ML-r²SCAN gives AlGaN2(000-1) with a HfNi2Ga overlayer an interface energy of 0.52 J/m2.

ML-r²SCAN+U predicts that NiSc2WO6 (space group C2/c) has a me* of 6.8 m_0.

ML-r²SCAN+U predicts that CoNiSnF6 (space group #163) (remark: without LO-TO splitting) has a top zone-centre optical mode of 461 cm^-1.

ML-r²SCAN gives the (001) PtNb5ScC5 surface (space group #12) a work function Φ of 4.26 eV.

ML-r²SCAN predicts that the (152) Cr4NbTaSi12 surface (space group #44) has a work function Φ of 4.44 eV.

ML-r²SCAN on a learned potential's paths predicts that V_N migration in Ti5Mn3N5 (space group #123) (path: the easiest) has a migration energy of 2.67 eV.

ML-r²SCAN+rVV10 predicts that Fm-3m MgSe(100) deposited on Pm-3m SrTiO3(100), lattice match 3 (remark: this method failed a lab check) has an ideal work of separation of 0.94 J/m2.

ML-r²SCAN predicts that largely disordered BeZn on amorphous ZrO2 with 7 O/nm² between them (remark: a learned potential made the glass) has an ideal work of separation with unrelaxed surfaces of 4.29 J/m2.

ML-r²SCAN+rVV10 predicts that Bi2Te2Se in bilayer form (remark: this method failed a lab check) has a W_sep of 0.294 J/m2.

ML-r²SCAN+rVV10 gives Bi3LaCa3 (space group #198) (at 300 kelvin) a monoisotopic lattice thermal conductivity of 1.37 W/m·K.

ML-HSE gives gold on the oxygen site in BeSO4 (space group #63) (remark: further charges may be stable) an acceptor ionization energy (0/-1) of 5.05 eV.

ML-r²SCAN+rVV10 predicts that PbSn7Se16 (space group #52) (at 300 kelvin) has a monoisotopic lattice thermal conductivity of 1.98 W/m·K.

ML-r²SCAN predicts that SrSO4 (space group P-1) has a hole effective mass of 8.8 m_0.

ML-r²SCAN+rVV10 predicts that C5H5NSn (space group #14) has a hole effective mass of 3.05 m_0.

ML-r²SCAN predicts that Ga6V5Hf (space group #65) has an electron-phonon resistivity at 300 K of 24.5 μΩ-cm.

ML-r²SCAN+rVV10 with HSE06 band edges predicts that the 1T-TaSe2/single-layer GeS junction (remark: this method failed a lab check) has an electron barrier height of 1.81 eV.